Surrogate-model predictions

We ran surrogate r²SCAN+rVV10 on the B-ended CuAl2-structured W2B (001)–Cu (111) interface (remark: this method has passed no lab check, and failed one on pairs that react) and found that its interface separation energy is 3.47 J m-2. When a film of CsCl-type SmRh (100) on orthorhombic antiperovskite Sr3SiO (100) is calculated with surrogate r²SCAN+rVV10 (remark: this method failed a lab check: work of separation), the work of separation per unit area is 1.82 J m-2. We ran surrogate r²SCAN+rVV10 on a film of tetragonal NbP (103) on monoclinic TaS3 (10-1) and found that its work of separation per unit area is 0.56 J m-2. We ran surrogate r²SCAN+rVV10 on a film of tetragonal Ba3SiO5 (110) on pyrochlore La2Sn2O7 (100) and found that its work of separation per unit area is 2.23 J m-2. We ran surrogate r²SCAN+rVV10 on Ba(110) on Ga2O3(100) (β-gallia structure) (remark: this method failed a lab check: a work of adhesion's change between two substrates) and found that its interface separation energy is 1.21 J m-2. We ran surrogate r²SCAN+rVV10 on P21212 Pd7Se4(010) on I4/mmm NbGa3(001) and found that its work of separation per unit area is 2.5 J m-2. When a film of fcc Pt (110) on orthorhombic LaInO3 (110) is calculated with surrogate r²SCAN+rVV10 (remark: this method failed a lab check: work of separation), the work of separation per unit area is 1.7 J m-2. We ran surrogate r²SCAN+rVV10 on a film of tetragonal ZrO2 (100) on antiperovskite Na3OCl (110) and found that its work of separation per unit area is 1.71 J m-2.